1. R3̄m RbNdSe₂(101̄4) on I4₁/a CaZnF₄(001): ML-r²SCAN+rVV10 with HSE06 band edges (remark: 4f levels left out) valence band offset ΔE_v (positive if lower in the substrate) 4.84 eV
2. P6₃mc InN(112̄0) on Pbcm CaNb₂O₄(100): ML-r²SCAN+rVV10 with HSE06 band edges valence band offset ΔE_v (positive if lower in the substrate) -1.19 eV
3. P2₁/c BaO₂H₂(101̄) on I4/mmm Ba₂HfS₄(001): ML-r²SCAN+rVV10 with HSE06 band edges valence band offset ΔE_v (positive if lower in the substrate) -1.93 eV
4. P3₁21 BeF₂(101̄1) on R3̄ TiNb₃O₆(101̄1): ML-r²SCAN+rVV10 with HSE06 band edges valence band offset ΔE_v (positive if lower in the substrate) -6.23 eV
5. R3̄c Al₂O₃(0001) on Fm3̄m MgO(100): ML-r²SCAN+rVV10 with HSE06 band edges valence band offset ΔE_v (positive if lower in the substrate) -0.97 eV
6. Cmcm TlI(010) on P4₂/mnm SnO₂(100): ML-r²SCAN+rVV10 with HSE06 band edges valence band offset ΔE_v (positive if lower in the substrate) 3.05 eV
7. Fm3̄m KF(100) on I4/mmm Ba₂ZnN₂(110): ML-r²SCAN+rVV10 with HSE06 band edges valence band offset ΔE_v (positive if lower in the substrate) -5.63 eV
8. Pnma LaInO₃(100) on P4̄3m Cu₃TaSe₄(110): ML-r²SCAN+rVV10 with HSE06 band edges valence band offset ΔE_v (positive if lower in the substrate) -1.83 eV
9. R3̄c TeO₃(101̄1) on P4/nmm TmOI(001): ML-r²SCAN+rVV10 with HSE06 band edges (remark: 4f levels left out) valence band offset ΔE_v (positive if lower in the substrate) -2.16 eV
10. F4̄3m NbRuSb(110) on Fm3̄m Li₂S(111), fit 2: ML-r²SCAN+rVV10 with HSE06 band edges valence band offset ΔE_v (positive if lower in the substrate) 2.42 eV
11. P21/c ZrO2(110) on Pmna PdP2O6(010): ML-r²SCAN+rVV10 with HSE06 band edges valence band offset ΔE_v (positive if lower in the substrate) 1.22 eV
12. R3̄m CsICl₂(011̄2) on I4₁/amd BaCu₂O₂(112): ML-r²SCAN+rVV10 with HSE06 band edges valence band offset ΔE_v (positive if lower in the substrate) -1.23 eV
13. Cmcm InPO₄(001) on P6₃mc ZnO(0001)B, fit 2: ML-r²SCAN+rVV10 with HSE06 band edges valence band offset ΔE_v (positive if lower in the substrate) -0.25 eV
14. R3̄m RbTmS₂(101̄4) on Fm3̄m Mg₂Sn(111): ML-r²SCAN+rVV10 with HSE06 band edges (remark: 4f levels left out) valence band offset ΔE_v (positive if lower in the substrate) -3.02 eV
15. Pnma Ca2SiO4(010) on P3121 GeO2(10-11): ML-r²SCAN+rVV10 with HSE06 band edges valence band offset ΔE_v (positive if lower in the substrate) 1.58 eV
16. Ima2 Ba₂In₂O₅(100) on I4/mmm Ba₂HfS₄(001): ML-r²SCAN+rVV10 with HSE06 band edges valence band offset ΔE_v (positive if lower in the substrate) 0.80 eV
17. Fm-3m Na2Te(110) on P63/mmc WSe2(0001): ML-r²SCAN+rVV10 with HSE06 band edges valence band offset ΔE_v (positive if lower in the substrate) -0.05 eV
18. Pcca BiGaO₃(100) on Fm3̄m KF(100): ML-r²SCAN+rVV10 with HSE06 band edges valence band offset ΔE_v (positive if lower in the substrate) 3.10 eV
19. Ibam SiS₂(010) on F4̄3m GaP(110): ML-r²SCAN+rVV10 with HSE06 band edges valence band offset ΔE_v (positive if lower in the substrate) -1.33 eV
20. I4̄2d CuAlS₂(110) on I4̄3m Li₃NbO₄(110): ML-r²SCAN+rVV10 with HSE06 band edges valence band offset ΔE_v (positive if lower in the substrate) 2.74 eV
21. P4₁2₁2 SiO₂(001) on P3₂21 SiO₂(101̄0): ML-r²SCAN+rVV10 with HSE06 band edges valence band offset ΔE_v (positive if lower in the substrate) 0.15 eV
22. Fm3̄m CsF(100) on P3̄m1 CaMg₂N₂(0001): ML-r²SCAN+rVV10 with HSE06 band edges valence band offset ΔE_v (positive if lower in the substrate) -5.30 eV
23. C2/c LaNbO₄(010) on Fm3̄m BaO(100): ML-r²SCAN+rVV10 with HSE06 band edges valence band offset ΔE_v (positive if lower in the substrate) -1.85 eV
24. P4̄m2 AlInP₂(100) [zincblende (110)] on F4̄3m InSb(110): ML-r²SCAN+rVV10 with HSE06 band edges valence band offset ΔE_v (positive if lower in the substrate) -0.81 eV
25. P3̄m1 CaZn₂P₂(0001) on Cm InGa₃N₄(010) [wurtzite (11-20)]: ML-r²SCAN+rVV10 with HSE06 band edges valence band offset ΔE_v (positive if lower in the substrate) 1.09 eV
26. Fm3̄m MgO(100) on Cmc2₁ Cs₂Se₃(110): ML-r²SCAN+rVV10 with HSE06 band edges valence band offset ΔE_v (positive if lower in the substrate) -1.64 eV
27. Fm-3m Ar(110) on R-3 MgPSe3(0001): ML-r²SCAN+rVV10 with HSE06 band edges valence band offset ΔE_v (positive if lower in the substrate) -4.50 eV
28. F4̄3m CdSe(110) on I4̄2d CuGaS₂(101), fit 2: ML-r²SCAN+rVV10 with HSE06 band edges valence band offset ΔE_v (positive if lower in the substrate) -0.41 eV
29. Pmn2₁ Cu₂CdGeS₄(010) on R3̄m Cs₂O(101̄4), fit 3: ML-r²SCAN+rVV10 with HSE06 band edges valence band offset ΔE_v (positive if lower in the substrate) -0.91 eV
30. F4̄3m ErAuSn(100) on Fd3̄m ZnCr₂O₄(110), fit 2: ML-r²SCAN+rVV10 with HSE06 band edges (remark: 4f levels left out) valence band offset ΔE_v (positive if lower in the substrate) 2.54 eV
31. R-3m KLaO2(0001) on Fd-3m MgAl2O4(100): ML-r²SCAN+rVV10 with HSE06 band edges valence band offset ΔE_v (positive if lower in the substrate) 3.60 eV
32. Imma Zn₂SnO₄(101) [spinel (111)] on Pnma GeS(100): ML-r²SCAN+rVV10 with HSE06 band edges valence band offset ΔE_v (positive if lower in the substrate) -1.93 eV